Estimates, from a fitted model

# ML-estimated formation enthalpy [eV/atom]
ZnNO2 | -0.73
Gd0.4Lu0.6CoO2.968 (gadolinium lutetium cobalt oxide) | -2.61
orthorhombic H2Se (Pbcm, #57) | -0.07
Cr2FeSeCl13 | -1.00
Bi-Pd compound Bi3Pd | -0.17
Mg-Al compound Mg2Al11 | -0.02
Br4Ta | -1.04
Sc-Ni compound ScNi3 | -0.43